| Compound | Symmetry | Method | Result |
|---|---|---|---|
| Sr$_3$CaTe$_4$ | Cmmm, no. 65 | ML-r2SCAN and r2SCAN+rVV10 | electronic permittivity 5.5 |
| Cs$_4$SnO$_4$ | Cmc2$_1$, no. 36 | ML-HSE06 | electronic permittivity 3.1 |
| Cs4InSiSnBi | P-1 | ML-r²SCAN | electronic permittivity by r2SCAN 7.2 |
| Ta$_2$NbCo$_3$Pb$_6$O$_{18}$ | Fm$\bar{3}$m, no. 225 | ML-r²SCAN | electronic permittivity by r2SCAN 7.6 |
| LiInMo2P8 | C2/c | ML-HSE06 | electronic permittivity 16 |
| Sr5ZrCu6F26 | C2/m | ML-HSE06 | electronic permittivity 2.2 |
| Sr$_2$HfSnO$_6$ | P2$_1$/c, no. 14 | ML-HSE06 | electronic permittivity 3.8 |
| Ba$_7$Sr$_7$Sn$_{14}$Ge$_3$S$_{33}$ | Imma, no. 74 | ML-HSE06 | electronic permittivity 7.5 |
| Ag$_2$CdSnSe$_2$S$_2$ | Fmm2, no. 42 | ML-r2SCAN and r2SCAN+rVV10 | electronic permittivity 8 |
| tetragonal CrO$_6$RuSr$_2$ | No. 124 | ML-HSE06 | electronic permittivity 6.5 |
| CaGaAsTe | P3m1, no. 156 | ML-r²SCAN | electronic permittivity 10 |
| Tl2Mo2O7 | P-1 | ML-r²SCAN | electronic permittivity 4.4 |
| Li$_3$AgSe$_2$ | Ibam, no. 72 | ML-r²SCAN | electronic permittivity 4.9 |
| Sc$_2$CuSbS$_5$ | Pnma, no. 62 | ML-r²SCAN | electronic permittivity 10 |
| CaLaAlTiO$_6$ | F$\bar{4}$3m, no. 216 | ML-r²SCAN | electronic permittivity by r2SCAN 4.7 |
| orthorhombic Fe$_2$W$_3$O$_{12}$ | - | ML-HSE06, on the structure from r2SCAN+U+rVV10 | electronic permittivity 3.5 |